formula & symmetry & case & method & remark & result \\
\hline
Mg5HgO6 & C2/m & - & ML-HSE06 & - & estimated band gap 3.02 eV \\
NaTe2 & I4/mmm & - & ML-vdW-DF3-opt2 & - & estimated band gap 0.00 eV \\
LaNbMn4 & P6_3/mmc & (10-12) surface plane & ML-PBEsol & - & work function 3.49 eV \\
Mg2Al2GaNiF21 & P2_1/c & - & ML-r2SCAN+rVV10 & - & mean electron effective mass 11.8 electron masses \\
LiSi2B & P42/nmc & - & ML-HSE06 & - & electronic permittivity 13.3 \\
Ag14ZnSb & Amm2 & - & ML-r2SCAN+rVV10 & - & estimated band gap 0.00 eV \\
ZrTeO4 & I4_1/amd & - & ML-r2SCAN+U & - & mean linear thermal expansion at 300 K 8.4 ppm/K \\
interface of In0.5625Al0.375Ga0.0625As with AlSb0.6875As0.3125 on a (001) In0.375Al0.625Sb substrate & - & - & ML-HSE06 + spin-orbit coupling & this method failed a lab check & hole barrier from the first layer into the second -0.08 eV \\